Calculated results with some random noise added

[approximate HSE06] m-HfO2, one Nb atom in place of a host Hf atom paired with Al at a site normally held by Hf at nearest-neighbour distance: neutral complex dissociation energy = 2.52 eV
[approximate HSE06] 2H-AlN, nearest-neighbour configuration of Zn on the Al sublattice and a single N vacancy: depth of the 0/-1 level below the CBM = 0.93 eV
[approximate HSE06] wurtzite GaN (space group P63mc), complex of arsenic at a nitrogen site and a Zn_Ga substitution (remark: As_N–Zn_Ga(+3) can rearrange into a lower defect; As_N–Zn_Ga can rearrange into a lower defect): binding energy (attraction positive) for As_N(+1) + Zn_Ga(0) + 2 h⁺ → As_N–Zn_Ga(+3) = 1.6 eV
[approximate HSE06] α-quartz SiO2, C_Si-K_i complex: charge-conserving binding energy for C_Si(+1) + K_i(+1) → C_Si–K_i(+2) = 0.04 eV
[approximate HSE06] alpha-Al2O3 (space group R-3c), Hf_Al substitution next to an O interstitial: E(+2/+1) − E_VBM = 0.1 eV
[approximate HSE06] 4H-SiC, first-neighbour pair formed by one B atom in place of a host C atom and a single S atom replacing C: binding energy (positive if they attract) (B_C(-1) + S_C(+1) → B_C–S_C(0)) = 0.31 eV
[approximate HSE06] HfZrO4 (space group Pc), Al substituting for Zr paired with an extra, interstitial H atom, an ordered alloy: ε(0/-2) above the valence band maximum = 4.86 eV
[approximate HSE06] silicon, single Se atom replacing Si next to Au occupying one Si site: charge-neutral pair binding energy = 2.16 eV